Formula, Method, Interface energy [J/m²]
AlGaN₂(0001) contacted by Pt, ML-r²SCAN, 0.01
Au3Cu on c-BN(110), ML-r²SCAN, 3.75